formula  symmetry  system  functional  solution energy relative to the elemental solute [eV]
Ge  Fm-3m  dilute V solute  ML-DFT (r2SCAN)  0.64
C  #194  Sb as a dilute alloying solute  ML-r²SCAN+rVV10  7.29
Sn  #166  Co as a dilute alloying solute  ML-r²SCAN+rVV10  1.89
Rh  #194  Ge as a dilute alloying solute  ML-DFT (r2SCAN)  -0.81
Pt  -  Cr as a dilute alloying solute  ML-DFT (r2SCAN)  -1.54
Sb  #166  Ru as a dilute alloying solute  ML-r²SCAN+rVV10  1.32
Au  -  Cu as a dilute alloying solute  ML-DFT (r2SCAN)  0.02